Q: What does ML-HSE06 + spin-orbit coupling give for the interface of AlSb with In0.8125Ga0.1875As0.4375Sb0.5625 (substrate: InAs(110)) (remark: this method failed a lab check)?
A: The conduction band offset Ec(In0.8125Ga0.1875As0.4375Sb0.5625) − Ec(AlSb) is -0.93 eV.

Task: estimate the ML-HSE06 + spin-orbit coupling result for the interface of Si0.5625Ge0.34375Sn0.09375 with SiGe (81.25% Ge) (substrate: Si(001)) (remark: this method failed a lab check).
Answer: conduction band offset Ec(Si0.1875Ge0.8125) − Ec(Si0.5625Ge0.34375Sn0.09375) 0.21 eV

Task: estimate the ML-HSE06 + spin-orbit coupling result for Mg0.125Zn0.875O/In0.125Ga0.875N on GaN(0001) (remark: this method failed a lab check).
Answer: conduction band offset Ec(In0.125Ga0.875N) − Ec(Mg0.125Zn0.875O) -0.17 eV

Task: estimate the ML-HSE06 + spin-orbit coupling result for the interface of AlSb with In0.125Al0.875As0.5625Sb0.4375 (substrate: AlAs0.25Sb0.75(001)) (remark: this method failed a lab check).
Answer: conduction band offset Ec(In0.125Al0.875As0.5625Sb0.4375) − Ec(AlSb) -0.18 eV